# A fitted model's guesses for materials that may not exist (not calculations)

[ML-r2SCAN] Rb2Se2O3·H2O in No. 12: hole eff. mass = 5.1 m0
[ML-r²SCAN with HSE06 band edges] SnNiK2Se4 in No. 140, substitutional magnesium on the potassium site (Mg_K), under the most favorable growth conditions for the defect (remark: further charges may be stable): energy of defect formation with the Fermi level at the gap centre = 1.41 eV